# Estimates from a network trained on simulations for real and hypothetical materials

Mg3Sn on top of a-ZrO2, with 4.5 O/nm² at the interface | ML-DFT-r2SCAN (remark: a learned potential made the glass; this method failed a lab check) | effective gate work function φ_m,eff 3.50 eV
crystalline MoLaN2 on top of a-Al2O3 | ML-DFT-r2SCAN (remark: a learned potential made the glass; this method failed a lab check) | effective gate work function φ_m,eff 3.30 eV